* CoGa3 on SiGe(110): ML-r²SCAN interface energy E_int 0.86 J/m²
* orthorhombic PtTi15O32 [Fmmm]: ML-r²SCAN average electron effective mass 1.48 m₀
* triclinic C17H15AtO4 [P-1]: ML-r²SCAN+rVV10 average electron effective mass 7.3 m₀
* TiSe on SiGe(001): ML-r²SCAN with HSE06 band edges (remark: this method failed a lab check) n-type SBH 0.76 eV
* trigonal Sc3GeN2(10-11) slab [P-3m1]: ML-r²SCAN surface energy σ 1.53 J/m²
* YSn on amorphous HfO2: ML-r²SCAN (remark: a learned potential made the glass) W_sep (unrelaxed) 2.53 J/m²
* TmAu (111) on RuAl2 (101): ML-r²SCAN+rVV10 with HSE06 band edges (remark: this method failed a lab check; 4f levels left out) n-type SBH 0.85 eV
* monoclinic RaBiO(BO3) [C2/m]: ML-r²SCAN shear modulus of elasticity 21.2 GPa
* hexagonal LuAlO3 [P6_3/m]: ML-r²SCAN high-frequency dielectric constant ε_∞ (r2SCAN) 3.42
* monoclinic TaOI2 [C2/m], N substituting for O (NO): ML-r²SCAN+rVV10 with HSE06 band edges (remark: further charges may be stable) (0/−1) defect level above the top of the valence band 0.59 eV
* Mo [Im-3m], dilute Ag solute: ML-r²SCAN enthalpy of solution from the pure element 1.98 eV
* amorphous Si58Ta42 oxide: ML-r²SCAN+rVV10 (remark: a learned potential made the glass) E 71 GPa
* interface of Pb0.5Sr0.5SnO3 with AgTaO3 (substrate: Sr0.5Pb0.5SnO3(001)): an ML model of a dielectric-dependent hybrid + spin-orbit coupling (remark: this method failed a lab check) VBO (Sr0.5Pb0.5SnO3 relative to AgTaO3) -0.06 eV
* tetragonal Mg5Rh4Au [P4/mmm], neutral vacant Rh site (VRh), Rh-rich growth conditions: ML-r²SCAN formation enthalpy 0.97 eV
* orthorhombic HoCoGe(101) slab [Pnma]: ML-RPBE ΔE_N (RPBE) -0.65 eV
* interface of GaSb0.9375As0.0625 with In0.3125Al0.6875As0.5Sb0.5 (substrate: InAs(001)): ML-HSE06 + spin-orbit coupling (remark: this method failed a lab check) VBO (GaAs0.0625Sb0.9375 relative to In0.3125Al0.6875As0.5Sb0.5) 0.53 eV
* tetragonal SnPtO4 [I4_1md]: ML-HSE estimated band gap 2.31 eV
* Al (111) bonded to ζ-Fe2N-structured Mo2C (110): ML-r²SCAN+rVV10 (remark: this method failed a lab check) work of separation 3.68 J/m²
* F in Ni at 500 K: ML-r²SCAN free energy change per solute atom on segregation from the bulk to grain boundaries -1.47 eV
* interface of BiScO3 with KSb0.5Ta0.5O3 (substrate: Sr0.5Ca0.5Zr0.25Ti0.75O3(001)): an ML model of a dielectric-dependent hybrid + spin-orbit coupling (remark: this method failed a lab check) VBO (BiScO3 relative to KTa0.5Sb0.5O3) 1.49 eV
* interface of β-Al0.5In0.25Ga1.25O3 with β-In0.5Al1.5O3 (substrate: β-Ga2O3(−201)): an ML model of a dielectric-dependent hybrid + spin-orbit coupling (remark: this method failed a lab check) VBO (β-Al0.5In0.25Ga1.25O3 relative to β-Al1.5In0.5O3) 0.20 eV
* Sc (0001) bonded to FeB-structured TiSi (110): ML-r²SCAN+rVV10 (remark: this method failed a lab check) work of separation 2.99 J/m²
* Y2Rh3Ag5 [P-4n2]: ML-r²SCAN estimated band gap 0.00 eV
* rhombohedral Mg2ZnTeO6 [R3]: ML-r²SCAN average electron effective mass 0.37 m₀